In place of calculations or measurements, all entries below give a machine-learned model's estimate of what the named method would yield. Some random noise has been added.

As for an overlayer of K(110) on calcium hexaboride-structured YB6(111) with a sheet density of 9.7e14 nitrogen atoms per cm² at the buried interface (remark: not checked against measurements), the interfacial work of separation (both surfaces relaxed, impurity retained by the one that binds it more strongly) with ML-r2SCAN meta-GGA comes out at 1.42 J/m².
Based on ML-HSE06 hybrid DFT, the binding energy (positive if they attract) (between neutral defects) for Mo replacing Sr complexed with S replacing O in tetragonal strontium titanium oxide (I4/mcm, tetragonal) is estimated at 0.8 eV.
As for the Pb(111)/Ti-terminated Mn5Si3-structured Ti5Si3(10-11) interface with hydrogen at 6.6 atoms per nm² (remark: this method has passed no lab check, and failed one on pairs that react), the relaxed work of separation with ML-r²SCAN+rVV10 comes out at 1.27 J/m².
The ML-r²SCAN+rVV10 data give the relaxed separation work for an overlayer of Cu(111) on C40-structured TaSi2(0001) with 3.8e14 atoms/cm² of carbon at the buried interface (remark: this method has passed no lab check, and failed one on pairs that react) as 2.9 J/m².
ML-r2SCAN meta-GGA | Mg(0001) on Hf-terminated orthorhombic perovskite-structured SrHfO3(101) with chromium at a coverage of 0.87 ML where the two meet (remark: not checked against measurements) | work of separation after relaxation | 1.3 J/m²
For an interface holding an amount of hydrogen equivalent to 0.50 ML between Sb(0001) and B-terminated aluminium diboride-structured ScB2(11-21) (remark: this method has passed no lab check, and failed one on pairs that react), the relaxed film-substrate work of separation at the ML-r²SCAN+rVV10 level of theory is about 0.90 J/m².
According to ML-r2SCAN meta-GGA, the interface segregation energy (lowest-energy interface site minus semiconductor bulk site) for one palladium atom in an interstitial position at the interface between Pb (fcc) and SiGe(100) (remark: an idealized interface) equals about -1.2 eV.
ML-r²SCAN+rVV10 separation energy per unit area (after relaxation, impurity kept on the side that minimizes the energy) for Au(111) in contact with MnP-structured PdSi(111) across an interface containing 4.5 boron atoms per square nanometre (remark: this method has passed no lab check, and failed one on pairs that react): 2.3 J/m².
Turning to the Sb_Si substitutional defect sitting between the HfIr3 film and the Si(100) surface (remark: an idealized interface), the ML-r2SCAN meta-GGA best-site segregation energy amounts to -1.0 eV.
The ML-HSE06 hybrid DFT functional places the binding energy (positive if they attract) (between neutral defects) for a tantalum–iron defect pair (Ta_Si–Fe_i) in Si at 2.0 eV.
For the Li_i defect at the interface that Ge(111) forms with LaPt2 (relaxed from COD 1523578) (remark: an idealized interface), ML-r2SCAN meta-GGA gives the segregation energy (minimum dopant energy over interface sites minus its energy within the semiconductor) as -0.3 eV.
Next is B-terminated aluminium diboride-structured ScB2(11-21) coated with Sn(100), with fluorine at a dose of 5.7e14 cm^-2 at the boundary (remark: this method has passed no lab check, and failed one on pairs that react), where ML-r²SCAN+rVV10 puts the relaxed work of adhesion at 0.86 J/m².
Property: E_bind (neutral defects, positive means attraction); system: Br_O–Tiᵢ in cubic indium oxide; ML-HSE06 hybrid DFT value: -0.9 eV.
Property: segregation energy (negative when the best interface site is more stable than a site inside the semiconductor); system: the Mo3Ge/Si(111) heterointerface hosting a single beryllium atom replacing Si (remark: an idealized interface); ML-r2SCAN meta-GGA value: -2.0 eV.
The table lists the ML-r²SCAN+rVV10 work of separation after relaxation for the Tl(0001)-on-aluminium diboride-structured MgB2(10-11) interface carrying magnesium at a coverage of 0.88 ML (remark: this method has passed no lab check, and failed one on pairs that react) as about 1.32 J/m².
The value we adopt for the ML-r2SCAN meta-GGA relaxed separation work of Co(0001) in contact with N-terminated δ-MoN-structured MoN(11-20) across an interface containing oxygen at 12.5 atoms per nm² (remark: not checked against measurements) is 0.3 J/m².
